Rough figures, taken from calculations and perturbed at random

formula	case	theory	remark	(+/0) level relative to the valence band maximum [eV]
ferroelectric orthorhombic HfO2	Sc–Ti complex (Sc_Hf–Ti_Hf)	approximate HSE06	the host may rearrange around Sc_Hf–Ti_Hf(+1)	1.17